Surrogate-model predictions

3C-SiC, complex of substitutional Al on the Si sublattice and Se substituting for Si
functional: ML-estimated HSE06
charge-neutral pair binding energy: 2.54 eV

wurtzite GaN, Hf_Ga-Mg_Ga pair
functional: ML-HSE06
defect-pair binding energy for Hf_Ga(+1) + Mg_Ga(-1) → Hf_Ga–Mg_Ga(0): 0.54 eV

monoclinic HfO2 (P21/c), Na on Hf's site next to interstitial F
functional: surrogate HSE06
binding energy when E_F lies at the conduction band's bottom: 0.03 eV

β-Ga2O3, S_O-N_i complex
functional: estimated HSE06
equilibrium binding energy at the host's own trapped hole's level: -1.26 eV

wurtzite ZnO, nearest-neighbor pair of an extra, interstitial H atom and an extra, interstitial Co atom
functional: surrogate HSE06
binding energy of the 0 complex: -0.33 eV

Hf0.5Zr0.5O2 in hafnia's polar orthorhombic form, with Hf and Zr in alternate (001) planes, nearest-neighbour configuration of Na occupying one Hf site and P occupying one Zr site
functional: estimated HSE06
charge-neutral pair binding energy: 4.83 eV

wurtzite AlN, single O interstitial with substitutional Sc on the Al site as its nearest neighbour
functional: surrogate HSE06
binding energy (positive if they attract) (between neutral defects): 0.52 eV

zinc-blende ZnTe, Fe interstitial beside Cl substituting for Te
functional: estimated HSE06
Fermi-level-dependent binding energy at the conduction band's bottom: 0.45 eV

α-quartz SiO2, first-neighbour pair formed by the F_i defect and the Be-on-Si substitution
functional: ML-estimated HSE06
binding energy for Be_Si(0) + F_i(+1) → Be_Si–F_i(+1): 1.8 eV

diamond, nitrogen in place of one carbon atom paired with a Si_C substitution
functional: ML-estimated HSE06
binding energy (attraction positive) for N_C(0) + Si_C(0) → N_C–Si_C(0): 1 eV

hexagonal La2O3, Cd_La substitution next to an extra, interstitial N atom
functional: ML-HSE06
binding energy (positive if they attract) (Cd_La(-1) + N_i(+5) → Cd_La–N_i(+4)): 1.87 eV

zinc-blende InP (F-43m), complex of the As_P substitutional defect and a single Li atom replacing In at nearest-neighbour separation
functional: ML-predicted HSE06
binding energy (positive if they attract) (As_P(0) + Li_In(-1) → As_P–Li_In(-1)): 0.34 eV